Estimates, from a fitted model

ML-estimated Debye θ [K]:
Ti$_2$SiC | 714
CaTa$_2$Ni$_2$ | 258
Lu$_2$Tl$_3$Cd$_3$ | 161
PH$_8$CBrO$_3$ | 263
HfPd$_2$Pb$_{0.6}$In$_{0.4}$ (Fm-3m) | 192
MgZn$_2$Br$_6$ | 154
FeGeIr | 292
NbInNi2 | 231
ZrNb4S8 | 371
Tb2Si1.92Ge0.08O7 | 495
LuAs2Pd2 | 233
LaTbAsO | 269
Rb7Fe4Te8 | 136
Be$_{13}$Eu$_{0.9}$Ba$_{0.1}$ | 817
TlZn2InO4 | 291
TaGeTi | 353
Mg$_{0.15}$Ba$_{2.85}$Pt$_8$B$_6$ | 303
TiNi2 | 440
PdRh$_2$ | 419
Y$_{0.95}$Ho$_{0.05}$SbPt (F-43m) | 280
V0.24Ru1.76 | 496
Sm$_4$MgFe | 190
Cr$_{0.97}$Fe$_{0.03}$ | 611
AuRh$_2$P$_2$ | 297
CuCaGa | 300
MoIrAl | 386
Cu$_2$Ni$_{0.7}$Co$_{0.3}$Sn | 283
Sr$_2$CuSiSe$_4$ | 246
Ta$_5$Ge$_3$ | 346
CoAu$_7$ | 169
MnAl2Cl8 | 194
Fe1.32Co1.32GeTe2 | 237